# Estimates from a network trained on simulations

We ran ML-r2SCAN+rVV10 on amorphous Ti56Si17Zr16W11 oxide (remark: a learned potential made the glass) and found that its ΔE<sub>form</sub> is -3.1 eV/atom.
When amorphous Sb23Si18Zn59 is calculated with ML-r2SCAN+rVV10 (remark: a learned potential made the glass), the density (d) is 5.7 g/cm3.
When substitutional thallium on the magnesium site in Mg<sub>3</sub>TeSe<sub>2</sub> (Cc) (in the growth regime where the defect forms most readily) is calculated with ML-r2SCAN+rVV10 with HSE06 band edges (remark: further charges may be stable), the midgap formation energy is 0.8 eV.
When CoAl(110) deposited on Y<sub>2</sub>SiO<sub>5</sub>(001) (X2 oxyorthosilicate type) is calculated with ML-r2SCAN+rVV10 with HSE06 band edges, the n-type Schottky barrier height is 3.2 eV.